Machine-learned estimates follow: all values approximate what the named method would give, and none is a calculation or measurement. Some random noise has been added.

ML-predicted r²SCAN puts the work of separation for the Ag(111)/baddeleyite-structured ZrO₂(-111) boundary decorated with F at a coverage of 0.94 ML (remark: not checked against measurements) at 0.66 J/m².
In the case of the RuAl(110)-on-SrHfO₃(001) interface carrying Zr at 0.38 monolayer coverage (remark: not checked against measurements), the relaxed work of adhesion from ML-predicted r²SCAN is about 1.6 J/m².
The value we adopt for the ML-predicted r²SCAN relaxed work of separation (impurity left on the energetically preferred surface) of Cu(001) bonded to α-cristobalite-structured SiO₂(101) with 2.4 atoms/nm² of H in between (remark: not checked against measurements) is 0.3 J/m².
For the Fe(110)/Co-terminated CoSi(111) interface after the addition of H at 1/3 monolayer coverage (remark: this method has passed no lab check, and failed one on pairs that react), the relaxed work of separation at the ML-predicted r2SCAN+rVV10 level of theory is 3.4 J/m².
In ML-predicted r2SCAN+rVV10, the relaxed separation work (lower of the values for leaving the impurity on the film or on the substrate) associated with RuAl(110) deposited over Si at a coverage of 1/3 ML on β-gallia-structured Al₂O₃(100) (remark: this method failed a lab check: a work of adhesion's change between two substrates) is 0.3 J/m².
The table lists the ML-predicted r²SCAN relaxed separation work (lower of the values for leaving the impurity on the film or on the substrate) for the Ga(010)-on-TiSi(001) interface carrying a sheet density of 6.8e14 Si atoms per cm² (remark: not checked against measurements) as 1.2 J/m².
With ML-predicted r2SCAN+rVV10, the relaxed separation energy per unit area for the Al(001)/HfC(110) interface with 0.83 ML of F (remark: this method has passed no lab check, and failed one on pairs that react) is 3.8 J/m².
What does ML-predicted r²SCAN give for the relaxed separation energy per unit area of the Cr(110)/TiSi-terminated Ti₅Si₃(10-11) interface after the addition of Cl impurities at 1.3e15 cm⁻² (remark: not checked against measurements)? about 1.66 J/m².
ML-predicted r2SCAN+rVV10 | K(110) bonded to Si-terminated La₂SiO₅(010) with a sheet density of 9.7e14 Cl atoms per cm² in between (remark: this method failed a lab check: a work of adhesion's change between two substrates) | interfacial work of separation | about 0.54 J/m²
The entry for the interface between Au(001) and RuSi(110) containing 1.1e15 C atoms per square centimetre (remark: not checked against measurements) records the ML-predicted r²SCAN relaxed interfacial work of separation as 0.9 J/m².
What does ML-predicted r2SCAN+rVV10 give for the work of adhesion (energy per area to part the interface into relaxed surfaces, leaving the impurity where the energy is lower) of a film of Cr(110) on NbN(110) with an amount of Mg equivalent to 0.62 ML at the interface (remark: this method has passed no lab check, and failed one on pairs that react)? 2.5 J/m².
Here the relaxed separation energy per unit area for Mo₂N(100) covered first with a sheet density of 1.2e15 H atoms per cm² and then with Sn(100) (remark: not checked against measurements) is given by ML-predicted r²SCAN as about 0.25 J/m².
ML-predicted r²SCAN puts the film-substrate work of separation (including relaxation, with the impurity remaining on the surface where it is more stable) for the Ta(110)-on-Ti-terminated Ti₂AlN(0001) interface carrying 0.50 ML of Mn (remark: not checked against measurements) at 4.24 J/m².
With exchange and correlation described by ML-predicted r2SCAN+rVV10, the relaxed separation work (lower of the values for leaving the impurity on the film or on the substrate) for an interface holding an amount of N equivalent to 0.75 ML between W(110) and Sr-terminated SrVO₃(001) (remark: this method has passed no lab check, and failed one on pairs that react) is 1.7 J/m².
